# Learned estimates of DFT results for real and hypothetical materials (not calculations)

[ML-r2SCAN] tetragonal CuSrO2 (P4/mmm): mean linear thermal expansion at 300 K = 13 ppm/K
[ML-r2SCAN] hexagonal Cd3PdY10 (P63/mmc), yttrium–cadmium anti-site defect pair, charge: 0: energy to exchange two nearby atoms = 1.2 eV
[ML-r2SCAN] alpha-Cr, Sb in dilute solid solution: heat of solution from its element = 1.2 eV
[ML-r²SCAN+D4] monoclinic Hg2Cr2PoSBr4 (C2): formation energy = -0.6 eV per atom
[ML-r2SCAN] orthorhombic Au2SrSb (Cmcm), (011) slab: work function = 3.9 eV
[ML-r²SCAN with hybrid band edges] InAs/a-Ta0.6Sc0.4O2.1 interface (remark: a learned potential made the glass; this method failed a lab check): electron barrier = 2.9 eV
[ML-HSE06] KSbClF3 (Pbca), F vacancy (remark: further charges may be stable): transition level above valence band (0/-1) = 3.7 eV
[ML-r²SCAN+rVV10] monoclinic AuBi7Ge8Te20 (Cm): formation energy = -0.1 eV per atom